Estimates from a network trained on simulations for real and hypothetical materials (not first-principles results)

ML-r²SCAN predicts that the (001) surface of SrAc2Ta2N6 (space group I4/mmm) (from the bulk band edges) has an ionization potential (IP) of 2.1 eV.
ML-r²SCAN+rVV10 predicts that the (21-30) facet of CaZn5 intermetallic (space group P6/mmm) has a work function Φ of 3.8 eV.
ML-r²SCAN with HSE06 band edges gives HfSi deposited on c-BN (001) (remark: this method failed a lab check) a Schottky barrier height for electrons of 3.3 eV.
ML-r²SCAN predicts that the Si_Ta + Ta_Si antisite pair in ordered Ta0.5Nb0.5Si2 (space group Amm2) (charge: 0) has a swap energy ΔE_swap for two nearby atoms of 3.7 eV.
ML-HSE predicts that a (101)-oriented CaCu3F2N2O8 surface (space group P4/nmm) (from the bulk band edges) has an ionization potential (IP) of 7.7 eV.
ML-HSE predicts that BiPaF8 (space group P21/c) has a predicted energy gap of 5.3 eV.
ML-r²SCAN predicts that the interface between Co3Lu and a-ZrO2 (remark: a learned potential made the glass; this method failed a lab check) has an effective work function (EWF) of 3.7 eV.
ML-r²SCAN gives B3C22Rb2 (space group P-62m) a bulk modulus K of 106 GPa.
ML-HSE06 + spin-orbit coupling gives InAs0.125P0.875/MgS0.3125Se0.6875 on GaAs(001) (remark: this method failed a lab check) a valence-band offset (first layer minus the second layer) of 1.6 eV.
ML-r²SCAN gives Rb3Na(SeO4)2 (space group P-3m1) a formation enthalpy of -1.5 eV atom⁻¹.
ML-HSE06 + spin-orbit coupling gives the In0.4375Al0.5625As0.375P0.625–Sn0.09375Si0.90625 heterointerface, (001) orientation, at the in-plane lattice constant of Si (remark: this method failed a lab check) a conduction-band offset (second layer minus the first layer) of -0.2 eV.
ML-r²SCAN predicts that Hf22In7Si6C14 (space group P42/m) has a bulk modulus K of 153 GPa.
ML-r²SCAN predicts that HfMn36P13Si5 (space group R-3m) has a bulk modulus K of 112 GPa.
ML-r²SCAN+U predicts that the sodium copper oxide Na2CuO2 (space group Cmc2_1) (T = 300 K) has a lattice thermal conductivity without isotope scattering of 5 W/mK.
ML-r²SCAN+rVV10 gives the potassium tin iodide K2SnI6 (space group R-3) a formation enthalpy of -1.0 eV atom⁻¹.
ML-r²SCAN+U predicts that a (110)-oriented Ge2MnO8Pd2 surface (space group C2/m) has an ionization potential (IP) of 6.5 eV.
ML-r²SCAN predicts that the magnesium zinc gallium silicide MgZn2Ga6Si6 (space group P4/mbm) has a predicted energy gap of 0.0 eV.
ML-r²SCAN+rVV10 gives the copper tin tantalum telluride Cu5Sn2Ta2Te10 (space group P-4) a ħω_p of 1.2 eV.
ML-r²SCAN gives AsHfS2Sc (space group R-3m) a formation enthalpy of -1.7 eV atom⁻¹.
ML-r²SCAN+rVV10 predicts that Co8Ir3P2Pt5 (space group P6/mmm) has a formation enthalpy of -0.1 eV atom⁻¹.
ML-HSE predicts that LiAlAs4 (space group F222) has a predicted energy gap of 1.6 eV.
ML-r²SCAN predicts that the (0001) facet of titanium ruthenium aluminum hydride TiRuAlH2 (space group P6_3/mmc) has a work function Φ of 3.7 eV.
ML-r²SCAN with HSE06 band edges gives a Ca-on-Al antisite (CaAl) in AlCa3S8ScSi (space group P2_1/m) (remark: further charges may be stable) a (−/0) acceptor level above the valence band of 0.8 eV.
ML-r²SCAN+D4 gives Al5Ge3Se5Si2 (space group P-1) an elastic shear modulus of 21 GPa.
ML-r²SCAN gives Y4VGa8IrAu2 (space group Pm) a ħω_p of 2.6 eV.
ML-r²SCAN on a learned potential's paths predicts that vacancy-mediated Te self-diffusion in scandium telluride Sc3Te4 (space group C2/m) (path: the easiest) has a diffusion energy barrier of 1.7 eV.
ML-r²SCAN gives the sodium nickel rhodium selenide Na3NiRh3Se8 (space group R-3m) a formation enthalpy of -0.7 eV atom⁻¹.
ML-r²SCAN predicts that a (21-34)-oriented Mg3O6Te surface (space group R-3) (from the bulk band edges) has an ionization potential (IP) of 6.7 eV.
ML-r²SCAN with HSE06 band edges predicts that F on O's site in K5Y2Ge4O13F (space group P21/m) (in the growth that favours it most) (remark: further charges may be stable) has a formation energy with the Fermi level at midgap of 0.6 eV.
ML-r²SCAN predicts that ordered Zr0.9375Ti0.0625O2 (space group P1) has an elastic shear modulus of 88 GPa.
ML-r²SCAN+rVV10 predicts that a (103)-oriented Ge2PtTe3 surface (space group Immm) has a surface formation energy of 0.4 J/m^2.
ML-r²SCAN gives a neutral Se-site vacancy (VSe) in scandium indium selenide Sc3InSe6 (space group R3) (at the Se-rich extreme) a formation energy of 2.6 eV.